Machine-learning estimates, not calculations

At the ML-estimated HSE06 level, substitutional Re on the C sublattice paired with Si replacing a C atom in 3C-SiC shows a binding energy of the pair in charge state +1 of 0.23 eV. According to ML-HSE06, substitutional Ta on the Hf site and a single Fe atom replacing Hf on neighbouring sites in monoclinic HfO2 (remark: shallow levels aren't counted) has a location of ε(-1/-2) above the valence band edge of 5.04 eV.